Estimates, from a fitted model

Table. ML-estimated enthalpy of formation from the elements [eV per atom].
MgWS4 = -0.86
FeAs1.71Se0.29 = -0.29
Sc5Be3 = -0.16
YAgCl4 = -1.96
Hg2Se = -0.13
KRh7 = 0.05
Mn5In3 = -0.02
PrGe6N9 = -0.40